compound, symmetry, system, functional, result
InHf2ON3, Cmcm, (130) surface, ML-DFT-r2SCAN, surface energy 1.42 J/m^2
O4 Sn1 Te1, #13, -, ML-r2SCANh, static dielectric constant 19.5